Estimates, from a fitted model

For each compound: ML-estimated band gap [eV]; ML-estimated atomic volume [Å³]; ML-estimated bulk modulus [GPa]
Ge0.97Sn0.03Te (R3m) | 0.65, 27, 35.9
Na5Gd(TeO4)4 | 3.44, 13.1, 85
MgAg1.92K0.08Se2 | 1.41, 22, 55
Ta0.15BiP1.85SeBr10N3 (Pnma) | 2.03, 30, 11.0
Nd2SnSe0.02S4.98 | 1.50, 22, 81
CoF0.15Cl2.85 | 2.36, 22, 23.2
Cs3Ti3Ag4IrS11 | 1.32, 25, 29.1
Cs2Sn0.95In0.05I5.89 | 1.24, 44, 10.4
Cu0.03Ag0.97Cl | 3.15, 21, 42.8
Ba3In0.5Sc1.5O6 (I4/mmm) | 4.06, 16.9, 101
BaPt(BrO3)4 | 2.62, 16.4, 26.6
Ga2Cd0.1Hg0.9S4 | 2.87, 22, 47.3
BaSe0.92S0.08 | 3.34, 35, 41.8
CsIn(SiSe3)2 | 2.39, 29, 21.4
SrSe0.94S0.06 | 3.81, 30, 47.5
Dy2.7Ho0.3Al0.5SiS7 | 2.56, 21, 75